Values estimated by a neural network for possibly hypothetical materials (not first-principles results):

1. Pt4Cu3 intermetallic [R-3m, no. 166], (0001) surface plane: ML-RPBE E_ads(H) from RPBE -0.2 eV
2. silver scandium sulfide AgSc2S4 [Fd-3m, no. 227], (1 0 0) surface plane: ML-BEEF-vdW, on RPBE's structures BEEF-vdW oxygen adsorption energy E_ads 1.0 eV
3. half-Heusler IrZrSb (1 0 0): ML-RPBE E_ads(N) from RPBE -0.2 eV
4. BaCaNi intermetallic [C2/m, no. 12], (1 0 0) surface plane: an ML model of the study of adsorption in HSE06+D4 (starting from r2SCAN's structures) energy of adsorption of fluorine from D4-corrected HSE06 -2.9 eV
5. NiSi [P42/nmc], (112) surface: ML-DFT (r2SCAN) E_ads of OOH (r2SCAN) 2.7 eV
6. ScFe2SiC [Cmcm], (102) surface: ML-RPBE E_ads(H) from RPBE -0.6 eV
7. CaRhGe3 [I4mm], (001) surface: ML-RPBE E_ads(C) from RPBE 3.3 eV
8. sodium gold niobium oxide Na3AuNb4O12 [P-1, no. 2], (0 0 1) surface plane: an ML model of the study of adsorption in HSE06+D4 (starting from r2SCAN's structures) E_ads of CO (HSE06+D4) -1.0 eV
9. Ho6AsP4 [Cmcm], (101) surface: ML-RPBE E_ads(H) from RPBE -0.8 eV
10. MnCoAl2 intermetallic [Cmcm, no. 63], (0 0 1) surface plane: ML-RPBE E_ads(H) from RPBE -0.5 eV
11. Pt3Cu21Rh2Au10 intermetallic [Pmmm, no. 47], (0 0 1) surface plane: ML-DFT (r2SCAN) r²SCAN adsorption energy of O 2.0 eV
12. Ti5Nb2Cr2Mo6C15 [P4/mmm], (001) surface: ML-RPBE E_ads(N) from RPBE 0.1 eV
13. ScNiRuZn [Pmmm], (112) surface: an ML model of the study of adsorption in HSE06 (starting from r2SCAN's structures) HSE06 adsorption energy of CO -2.7 eV
14. manganese nickel silicide MnNi12Si3 [P4/mmm, no. 123], (1 0 0) surface plane: ML-RPBE E_ads(O) from RPBE -0.3 eV
15. YFePt2 [P63/mmc], (10-10) surface: an ML model of the study of adsorption in HSE06+D4 (starting from r2SCAN+rVV10's structures) energy of adsorption of oxygen from D4-corrected HSE06 -1.7 eV
16. Mo2Co21B6 [Fm-3m], (111) surface: ML-DFT (r2SCAN) r²SCAN adsorption energy of Cl -1.8 eV
17. NbCo2Ga3 [Cmcm], (100) surface: an ML model of the study of adsorption in HSE06 (starting from r2SCAN's structures) HSE06 adsorption energy of OH -0.7 eV
18. titanium niobium carbide Ti4NbC4 [I4/m, no. 87], (0 0 1) surface plane: an ML model of the study of adsorption in HSE06 (starting from r2SCAN's structures) E_ads(H) from HSE06 -1.1 eV
19. Ti2ReBe intermetallic [Amm2, no. 38], (0 0 1) surface plane: ML-DFT (r2SCAN) r²SCAN adsorption energy of F -2.6 eV
20. K3NaZnAs7P7 [P1], (-113) surface: an ML model of the study of adsorption in HSE06+D4 (starting from r2SCAN's structures) energy of adsorption of oxygen from D4-corrected HSE06 0.4 eV
21. ZnAg intermetallic [P4/nmm, no. 129], (0 0 1) surface plane: an ML model of the study of adsorption in HSE06+D4 (starting from r2SCAN's structures) energy of adsorption of hydrogen from D4-corrected HSE06 0.3 eV
22. CaSn4B2Pd2Pt6 (01-12) [P-3m1, no. 164]: ML-RPBE energy of adsorption of CO (GGA-RPBE) -1.0 eV
23. Y2TaZn4Cd intermetallic [P4/nmm, no. 129], (0 0 1) surface plane: ML-RPBE E_ads(N) from RPBE -1.3 eV
24. MoSi2 [Cmcm], (041) surface: ML-RPBE energy of adsorption of OH (GGA-RPBE) -0.5 eV
25. Rh2InAl intermetallic [Fm-3m, no. 225], (1 1 0) surface plane: ML-RPBE E_ads(O) from RPBE 0.3 eV
26. palladium plutonium sulfide Pd3Pu2S2 [R-3m, no. 166], (0001) surface plane: an ML model of the study of adsorption in HSE06 (starting from r2SCAN's structures) E_ads(O) from HSE06 0.6 eV
27. radium zinc oxide RaZnO2 [P3121, no. 152], (01-12) surface plane: an ML model of the study of adsorption in HSE06 (starting from r2SCAN's structures) E_ads(H) from HSE06 -0.5 eV
28. OsSbO (0 1 0) [P21/c, no. 14]: ML-RPBE energy of adsorption of OOH (GGA-RPBE) 3.3 eV
29. Nb3Ru4Sn [Pmma], (101) surface: ML-RPBE E_ads(S) from RPBE -2.5 eV
30. terbium cobalt germanide TbCoGe [Cmcm, no. 63], (0 1 0) surface plane: ML-RPBE E_ads(H) from RPBE -0.4 eV
31. PuNiB [C2], (001) surface: ML-RPBE E_ads(H) from RPBE -0.6 eV
32. strontium iridium oxide SrIrO3 [Pnma, no. 62], (1 0 1) surface plane: an ML model of the study of adsorption in HSE06+D4 (starting from r2SCAN's structures) E_ads of CO (HSE06+D4) -2.3 eV